Learned estimates of DFT results for possibly hypothetical materials.

With ML-r²SCAN, we obtain for Mg₃HfZn₂B₂₆ (magnesium hafnium zinc boride) (P-1) a formation energy of -0.1 eV/atom. Calculations on the Ca-Cu-Ga compound CaCu₅Ga₂ (Immm) with ML-r²SCAN yield a formation energy of -0.1 eV/atom. Calculations on K₂SrPuO₆ (potassium strontium plutonium oxide) (Fm-3m) with ML-r²SCAN yield a formation energy of -2.4 eV/atom. Calculations on CsLiBe₂Sb₂ (cesium lithium beryllium antimonide) (Cm) with ML-r2SCAN+rVV10 yield a formation energy of -0.4 eV/atom.